These calculated values have been blurred a little, so none is exact.

We report the approximate r2SCAN+rVV10 with HSE06 band edges E_F − E_v at the interface for a Ti2CCl2 contact to 1L-PdSe2 (remark: this method failed a lab check: a barrier's change between two contacts, against spectra) as 0.9 eV.
Question: For a P63/mmc Er(0001)/I4/mmm Ba2ZrO4(001) Schottky contact (remark: this method failed a lab check: a barrier's change between two metals on one substrate; 4f levels left out), what is the E_F − E_v at the interface in approximate r2SCAN+rVV10 with HSE06 band edges? Answer: 4.85 eV.
Approximate r2SCAN with HSE06 band edges | the IrSi/InP(110) contact (remark: this method failed a lab check: a barrier's change between two contacts on one III–V crystal; this method failed a lab check: a barrier's change between two nitrides or other such compounds on Si or Ge) | E_F − E_v at the interface | about 1.06 eV
The approximate r2SCAN+rVV10 with HSE06 band edges value of the E_F − E_v at the interface for a P63/mcm Sc5Ge3(0001)/R-3m Ba2NF(0001) Schottky contact (remark: this method failed a lab check: a barrier's change between two metals on one substrate) is about 0.9 eV.
Method: approximate r2SCAN+rVV10 with HSE06 band edges; property: E_F − E_v at the interface; structure: a P6/mmm TiB2(10-11)/Pnma Sb2Se3(100) Schottky contact (remark: this method failed a lab check: a barrier's change between two metals on one substrate); value: 0.9 eV.
For a Fm-3m ThGe(100)/P4mm PbTiO3(210) Schottky contact (remark: this method failed a lab check: a barrier's change between two metals on one substrate), the E_F − E_v at the interface expected from approximate r2SCAN+rVV10 with HSE06 band edges is about 2.7 eV.
In this work, the E_F − E_v at the interface for the RhO2/InGaAs2(001) contact (remark: this method failed its lab check) at the approximate r2SCAN with HSE06 band edges level is 0.0 eV.
With the approximate r2SCAN with HSE06 band edges functional, the E_F − E_v at the interface for Au3In on AlGaSb2(001) (remark: this method failed its lab check) works out to about 0.28 eV.
With the approximate r2SCAN with HSE06 band edges functional, the E_F − E_v at the interface for the IrSn/4H-SiC(000-1) contact (remark: this method failed its lab check) works out to about 1.8 eV.
Turning to a P63/mmc Zr(10-10)/R-3m RbYS2(10-11) Schottky contact (remark: this method failed a lab check: a barrier's change between two metals on one substrate), the approximate r2SCAN+rVV10 with HSE06 band edges E_F − E_v at the interface amounts to 2.41 eV.
Based on approximate r2SCAN+rVV10 with HSE06 band edges, the E_F − E_v at the interface for a Ccce AuSn4(001)/Cm AlGa3N4(010) [wurtzite (11-20)] Schottky contact (remark: this method failed a lab check: a barrier's change between two metals on one substrate) is estimated at 2.04 eV.
The E_F − E_v at the interface obtained with approximate r2SCAN with HSE06 band edges for Ru3W on amorphous HfSiO4 (remark: a learned potential made the glass; doubtful) is about 4.5 eV.
Here the E_F − E_v at the interface for a Fm-3m Au(111)/F-43m GaP(111)B Schottky contact (remark: this method failed a lab check: a barrier's change between two metals on one substrate) is given by approximate r2SCAN+rVV10 with HSE06 band edges as about 0.99 eV.
This section concerns a film of amorphous Zr0.6Y0.4O1.8 on GaN (remark: a learned potential made the glass), whose valence band offset (VBO, barrier for holes) in approximate r2SCAN with hybrid band edges is about 1.12 eV.
